Machine-learning estimates, not calculations

Compound & Theory & Work per unit area to separate the interface into two free surfaces [J m⁻²] \\
\hline
Zn(0001)/Mo2C(101) junction & estimated r2SCAN+rVV10 & 2.9 \\
TiGa3(101)/Au(111) junction & estimated r2SCAN+rVV10 & 2.7 \\